Estimated by a model fitted to DFT

Task: estimate the ML-estimated HSE06 result for substitutional Sn on the Hf sublattice next to Te replacing an O atom in monoclinic HfO2 [P21/c] (remark: shallow levels aren't counted).
Answer: transition level above valence band (+2/0) 1.89 eV